Surrogate-model predictions (not simulated directly):

We ran ML-r²SCAN+rVV10 with HSE06 band edges on the Pnma CuSbS2(001)/P-3m1 La2O3(0001) interface and found that its valence offset (film less substrate) is 1.35 eV.

When RhGa5Zn7Al2 (#187) is calculated with ML-DFT-r2SCAN, the plasma frequency is 5.80 eV.

We ran ML-DFT-HSE06 on O16H14N4S2 (#7) and found that its estimated band gap is 4.66 eV.

We ran ML-RPBE on the (001) surface of Se2Ir2Ni2SnGe (Amm2) and found that its adsorption energy of C by RPBE is 3.21 eV.

When IrCoTaMg (#216) is calculated with ML-DFT-r2SCAN, the plasma frequency is 3.06 eV.

When R-3 CaPtF6(10-11) contacted by Im-3m W(110) is calculated with ML-r²SCAN+rVV10 with HSE06 band edges (remark: this method failed a lab check), the electron barrier is 1.30 eV.

We ran ML-r²SCAN+rVV10 with HSE06 band edges on P3221 SiO2(01-11) on P21/m PbTi3O7(001) and found that its valence offset (film less substrate) is -1.95 eV.

When ordered Hf1.5Ti1.5AlN (#63) is calculated with ML-DFT-r2SCAN, the mean linear thermal expansion at 300 K is 7.0 ppm/K.